Machine-learning estimates, not calculations

ML-predicted r²SCAN+rVV10 predicts that I4/mmm ZrH2(101)/I4/mmm Bi2O2Se(101) (remark: this method failed a lab check: work of separation) has a work of separation of 0.93 J/m². ML-predicted r²SCAN+rVV10 predicts that P63/mmc Tb(10-10) on Pm-3n Nb3Au(100) has a work of separation of 3.28 J/m². ML-predicted r²SCAN+rVV10 predicts that P-3m1 CaCd2As2(10-11)/Pnma LaAsTe(001) has a work of separation of 0.91 J/m². ML-predicted r²SCAN+rVV10 predicts that R-3m Bi2GeTe4(0001)/F-43m ZnTe(111)B has a work of separation of 0.32 J/m². ML-predicted r²SCAN+rVV10 predicts that P4/mmm NbIr(100) on I4/mmm TaNi2(001) has a work of separation of 4.81 J/m². ML-predicted r²SCAN+rVV10 predicts that P42/mnm GeO2(100) on Pna21 LiB3O5(100) has a work of separation of 1 J/m². ML-predicted r²SCAN+rVV10 predicts that Fm-3m Al(111)/Fm-3m HfB12(110) has a work of separation of 2.86 J/m². ML-predicted r²SCAN+rVV10 gives P6/mmm AlB2(0001)/I4_1/amd Mo2N(001) a work of separation of 3.36 J/m². ML-predicted r²SCAN+rVV10 gives Pm-3m SmRh(110) on R-3c Ga2O3(01-12) (remark: this method failed a lab check: work of separation) a work of separation of 2.48 J/m². ML-predicted r²SCAN+rVV10 gives P-3m1 PtTe2(0001)/P6/mmm ThNi2(10-11) a work of separation of 1.64 J/m². ML-predicted r²SCAN+rVV10 predicts that P213 CoSi(100) on Cmcm NiB(010) has a work of separation of 2.92 J/m². ML-predicted r²SCAN+rVV10 predicts that Cd(0001) in contact with WO2(100) (remark: this method has passed no lab check, and failed one on pairs that react) has a work of separation of 0.77 J/m². ML-predicted r²SCAN+rVV10 predicts that Ca(001) in contact with Ta2Si(112) (remark: this method has passed no lab check, and failed one on pairs that react) has a work of separation of 2.18 J/m². ML-predicted r²SCAN+rVV10 predicts that P6_3/m Nb3S4(10-10)/Fm-3m Fe3Si(111) has a work of separation of 2.45 J/m². ML-predicted r²SCAN+rVV10 predicts that Pm-3m TiTc(100)/I4/mcm Hf2Si(001) has a work of separation of 5.09 J/m². ML-predicted r²SCAN+rVV10 gives I-42d SiO2(101)/P4_2/mnm MgTa2O6(100) a work of separation of 2.82 J/m².